Rough figures, taken from calculations and perturbed at random

approximate r2SCAN meta-GGA run on tetragonal ZrO2, Zn_i diffusion, +2 charge state (remark: r2SCAN's barrier changed by +0.35 eV from the smaller supercell to the larger, so it may not be converged in the cell's size; With this defect the whole of the smaller supercell can distort from the tetragonal structure, and fall in r2SCAN by 0.3 eV; The lowest form's or the saddle's largest moves, in the smaller cell and then in HSE06, add up to over 0.8 Å, so HSE06's value is less sure) finished: migration energy (E_m) for three-dimensional transport = 2.16 eV
approximate r2SCAN meta-GGA run on rock-salt ZrN, vacancy-assisted diffusion of substitutional O on N sites finished: migration energy (E_m) for three-dimensional transport = 3.17 eV
approximate HSE06 hybrid DFT run on anatase TiO2, Sb_i diffusion, +5 charge state (remark: In r2SCAN a form with the displaced host atom further from the guest, or the host further rearranged, lies up to 0.4 eV below the lowest compact form) finished: migration energy (E_m) for three-dimensional transport = 2.09 eV
approximate r2SCAN meta-GGA run on zinc-blende BN, vacancy-assisted diffusion of substitutional C on N sites, neutral finished: migration energy (E_m) for three-dimensional transport = 7.45 eV
approximate r2SCAN meta-GGA run on tetragonal SnO, W_i diffusion, +3 charge state, unpaired electrons: 1 (remark: r2SCAN's barrier changed by +0.41 eV from the smaller supercell to the larger, so it may not be converged in the cell's size) finished: migration energy in the (0 0 1) plane = 1.92 eV
approximate r2SCAN meta-GGA run on zinc-blende ZnS, Mo_i diffusion, +3 charge state, unpaired electrons: 3 finished: migration energy (E_m) for three-dimensional transport = 1.35 eV
approximate r2SCAN meta-GGA run on In2O3 (Ia-3), W migration by the interstitial mechanism, bixbyite, charge +4 (remark: In r2SCAN a form with the displaced host atom further from the guest, or the host further rearranged, lies up to 1.2 eV below the lowest compact form; If the spin changes on the way, to 2 unpaired electrons, the barrier in r2SCAN could be as low as 1.58 eV; If the spin changes on the way, to 2 unpaired electrons, the barrier in HSE06 could be as low as 1.50 eV) finished: migration energy (E_m) for three-dimensional transport = 2.12 eV
approximate r2SCAN meta-GGA run on ordered zinc-blende SiGe, Mg_i diffusion, +2 charge state finished: migration energy (E_m) for three-dimensional transport = 0.86 eV